# A fitted model's guesses (not calculations)

ML-r2SCAN+SOC run on tetragonal TaSeF₃ (space group P-42₁m) finished: valence spin splitting = 0.57 meV
ML-r2SCAN+SOC run on triclinic Ca₄GeN₄ (space group P-1) finished: valence spin splitting = 0.00 meV
ML-r2SCAN+SOC run on triclinic Cs₃Sc₂I₉ (space group P-1) finished: valence spin splitting = 0.00 meV
ML-r2SCAN+SOC run on monoclinic Ba₃Np₂O₄N₃ (space group C2/c) finished: valence spin splitting = 0.00 meV
ML-r2SCAN+SOC run on monoclinic Cs₃CaSm₃Mn₄Se₁₁ (space group P2) finished: valence spin splitting = 0.12 meV
ML-r2SCAN+SOC run on trigonal SrSnTeO₆ (space group P312) finished: valence spin splitting = 6.55 meV
ML-r2SCAN+SOC run on monoclinic Fr₅Y₄Sn₂Br₇F₁₄ (space group C2) finished: valence spin splitting = 4.09 meV
ML-r2SCAN+SOC run on K8Zr3BeH22 (space group P-1) finished: valence spin splitting = 0.00 meV
ML-r2SCAN+SOC run on Na4ZnBr6 (space group I4/mcm) finished: valence spin splitting = 0.00 meV
ML-r2SCAN+SOC run on monoclinic LiBiBr₄ (space group P2/m) finished: valence spin splitting = 0.00 meV
ML-r2SCAN+SOC run on tetragonal B₂CSe (space group I-42d) finished: valence spin splitting = 0.00 meV
ML-r2SCAN+SOC run on triclinic C₁₇H₁₄O₆S (space group P-1) finished: valence spin splitting = 0.00 meV
ML-r2SCAN+SOC run on orthorhombic perovskite CaHfS₃ finished: valence spin splitting = 0.00 meV
ML-r2SCAN+SOC run on monoclinic C₂H₃BF₄LiP (space group P2₁/c) finished: valence spin splitting = 0.00 meV
ML-r2SCAN+SOC run on Al2SeSF2 (space group Cm) finished: valence spin splitting = 1.46 meV
ML-r2SCAN+SOC run on tetragonal BaMg₂Sn₂O₇ (space group I4/mmm) finished: valence spin splitting = 0.00 meV
ML-r2SCAN+SOC run on triclinic K₂Ba₂SrSb₂H₂ (space group P-1) finished: valence spin splitting = 0.00 meV
ML-r2SCAN+SOC run on monoclinic ZnGeAsP (space group Cc) finished: valence spin splitting = 4.33 meV
ML-r2SCAN+SOC run on monoclinic Rb₂Rh₂US₆ (space group C2/m) finished: valence spin splitting = 0.01 meV
ML-r2SCAN+SOC run on Y2Hf2O5Se2 (space group I4/mmm) finished: valence spin splitting = 0.00 meV
ML-r2SCAN+SOC run on rhombohedral AcOI (space group R-3m) finished: valence spin splitting = 0.00 meV
ML-r2SCAN+SOC run on Cs2PtS2 (space group Immm) finished: valence spin splitting = 0.00 meV
ML-r2SCAN+SOC run on triclinic BAl₂Se₃I (space group P1) finished: valence spin splitting = 17.28 meV
ML-r2SCAN+SOC run on tetragonal Rb₂NiF₅ (space group P4/mmm) finished: valence spin splitting = 0.00 meV
ML-r2SCAN+SOC run on monoclinic Sr₂ZrTe₄ (space group P2₁/m) finished: valence spin splitting = 0.00 meV
ML-r2SCAN+SOC run on triclinic Cr₁₈H₂₀Ru₃Br₁₀ (space group P-1) finished: valence spin splitting = 0.00 meV
ML-r2SCAN+SOC run on rhombohedral CsLuO₂ (space group R-3m) finished: valence spin splitting = 0.00 meV
ML-r2SCAN+SOC run on triclinic C₁₅H₁₁F₂NO (space group P-1) finished: valence spin splitting = 0.00 meV
ML-r2SCAN+SOC run on La2S2(CN2) (space group P-3m1) finished: valence spin splitting = 0.00 meV
ML-r2SCAN+SOC run on cubic Rb₂BiPaO₆ (space group Fm-3m) finished: valence spin splitting = 0.00 meV
ML-r2SCAN+SOC run on tetragonal NaAgPbIBr₃ (space group P4/mbm) finished: valence spin splitting = 0.00 meV
ML-r2SCAN+SOC run on triclinic BiCl₂F₅ (space group P-1) finished: valence spin splitting = 0.00 meV